Machine-learning estimates for known or invented materials (not calculations).

With ML-r²SCAN+rVV10, we obtain for Sn₄TeCu₄ in R-3m a free-carrier plasma frequency of 6.0 eV.
With ML-DFT (r2SCAN), we obtain for HfTi3Sb2 in I4mm a free-carrier plasma frequency of 2.9 eV.
Calculations on La₃V₂Br₃ in C222₁ with ML-r²SCAN+rVV10 yield a free-carrier plasma frequency of 1.2 eV.
Calculations on ZrAgGe2 in P4/nmm with ML-DFT (r2SCAN) yield a free-carrier plasma frequency of 4.2 eV.
With ML-DFT (r2SCAN), we obtain for Sc₁₆CdPd₇N₈ in P4/m a free-carrier plasma frequency of 2.7 eV.
Calculations on Al₆Ag₂₃ in Imm2 with ML-DFT (r2SCAN) yield a free-carrier plasma frequency of 5.9 eV.
Calculations on ScZr₂AlN in P4/mmm with ML-DFT (r2SCAN) yield a free-carrier plasma frequency of 3.8 eV.
With ML-DFT (r2SCAN), we obtain for Ti₆Fe₁₂Pt₅ in P4/mmm a free-carrier plasma frequency of 3.1 eV.
Calculations on Mg₅Pd₆Pt in Immm with ML-DFT (r2SCAN) yield a free-carrier plasma frequency of 4.7 eV.
Calculations on LuTiN₂ in P4/nmm with ML-DFT (r2SCAN) yield a ħω_p (r²SCAN) of 4.3 eV.
With ML-DFT (r2SCAN), we obtain for Li₂ZnPt₂ in P-1 a free-carrier plasma frequency of 4.9 eV.
With ML-r²SCAN+rVV10, we obtain for Ba₂PdSi₃ in Fmmm a free-carrier plasma frequency of 2.7 eV.